Formula  Symmetry  System  Functional  Remark  Result
interface between CuAu (101) and MoSi2 (110)  -  -  ML-r²SCAN+rVV10  this method failed a lab check  ideal work of separation (W_sep) 2.7 J/m2
tetragonal Ru2NiIn  No. 139  -  ML-DFT (r2SCAN)  -  plasma energy 4.4 eV
Ti3Pt deposited on ZnTe (001)  -  -  ML-r²SCAN with HSE06 band edges  this method failed a lab check  Ec − EF at the interface 1.3 eV
monoclinic Y3Sc4Ti3Bi2O13  No. 8  O and Ti on each other's sites, charge: 0  ML-DFT (r2SCAN)  -  E_f (close antisite pair) 6.0 eV
trigonal SiO2 (01-11) grown on PtSi (011)  -  -  ML-r²SCAN+rVV10  this method failed a lab check  separation work 1.8 J/m2
tetragonal RbGeF5  No. 123  -  ML-hybrid DFT (HSE06)  -  ε_inf 1.9
CaSnO3/SrTi0.25Ge0.75O3 on SrHfO3(001)  -  -  an ML model of a dielectric-dependent hybrid with spin–orbit coupling  this method failed a lab check  valence band step from SrTi0.25Ge0.75O3 to CaSnO3 -1.0 eV
P63/mmc Sr(0001) on I-4 Cu2ZnGeTe4(001)  -  -  ML-r²SCAN+rVV10  this method failed a lab check  separation work 2.3 J/m2
Mg3N2  P-3m1  neutral N vacancy, N-rich  ML-DFT (r2SCAN)  -  defect formation enthalpy ΔHf 3.8 eV
ZrSiS/WS2 monolayer junction  -  -  ML-r²SCAN+rVV10  -  energy per unit area to separate the interface into unrelaxed slabs 0.3 J/m2
tetragonal HfAu4As2(211) slab  No. 136  -  an ML model of the study of adsorption in HSE06+D4 (starting from r²SCAN's structures)  -  ΔE_ads of H (HSE06-D4) -0.4 eV
ScMg5  Cmmm  -  ML-DFT (r2SCAN)  -  ρ(300 K) 14 μΩ cm
monoclinic RbNb2PS10  No. 7  -  ML-G0W0 with spin-orbit coupling  -  predicted bandgap energy 2.9 eV
a-Ga0.21Ge0.31Si0.21S0.27  -  -  ML-r²SCAN+D3  a learned potential made the glass  formation energy per atom (ΔEf) -0.3 eV/atom
hexagonal K3Ru2Cl9  No. 194  -  ML-r²SCAN+rVV10  -  electron effective mass m* 10 m_e
a-Zn0.43B0.21Ge0.2Si0.16O1.465  -  -  ML-r²SCAN+rVV10  a learned potential made the glass  Young's modulus 69 GPa
trigonal Li2HfAs2(10-10) slab  No. 164  -  ML-DFT (r2SCAN)  -  vacuum work function 3.2 eV
La10Si8O3 (10-10) deposited on AgAlSe2 (103)  -  -  ML-r²SCAN+rVV10 with HSE06 band edges  this method failed a lab check  Ec − EF at the interface 0.5 eV
orthorhombic BaCaMnS3  No. 62  S vacancy  ML-r²SCAN with HSE06 band edges  further charges may be stable  (+/0) thermodynamic transition level above the valence band edge 1.9 eV
monoclinic Ga2US6  No. 12  -  ML-r²SCAN+rVV10  -  predicted bandgap energy 0.8 eV
monoclinic Ba2PtAg  No. 11  -  ML-DFT (r2SCAN)  -  plasma energy 3.4 eV
monoclinic LiB5O7(OH)2  No. 14  -  ML-DFT (r2SCAN)  -  hole effective mass 14 m_e
bilayer Nb3SiTe6  -  -  ML-r²SCAN+rVV10  this method failed a lab check  interfacial work of separation 0.36 J/m2
tetragonal Sr3Ta14Be21Zn7Ni4  No. 111  -  ML-r²SCAN+rVV10  -  shear modulus μ 63 GPa